Estimated by a model fitted to DFT

With ML-r2SCAN+rVV10, we obtain for the β′-TaRu(101)/rhombohedral KLaTe2(11-20) interface (remark: this method failed a lab check: work of separation) a work of separation of 1.3 J m⁻². Calculations on the cubic YZn(110)/hexagonal Tc(0001) interface with ML-r2SCAN+rVV10 yield a work of separation of 3.6 J m⁻².